Surrogate-model predictions

At the surrogate r2SCAN level, mobile interstitial Fe carrying total charge 0 in Al2O3 (corundum) shows an energy barrier for diffusion (excluding formation) of 2.18 eV.

At the ML-estimated r2SCAN level, interstitial bromine diffusion in BN (F-43m) (zinc-blende, charge +1) shows an activation energy for migration of 2.68 eV.

At the estimated r2SCAN level, the interstitial Fe atom in charge state +2 in bixbyite Sc2O3 shows a migration barrier of 1.39 eV.

According to surrogate r2SCAN, O on Rh moving with a neighbouring V_Rh in fcc Rh has a migration barrier of 1.14 eV.

According to ML-predicted r2SCAN, Pt in interstitial configuration in the 0 charge state in litharge-type SnO has a rate-limiting migration barrier of 0.97 eV.

At the ML-predicted r2SCAN level, As migration by the interstitial mechanism in CaF2 (Fm-3m) (fluorite-type, charge +3) shows a hopping barrier for long-range diffusion of 1.94 eV.

According to surrogate r2SCAN, Mo migration by the vacancy mechanism in SiC (F-43m) (3C, on Si's site, paired with a vacancy of Si, charge +1) has a migration barrier of 5.37 eV.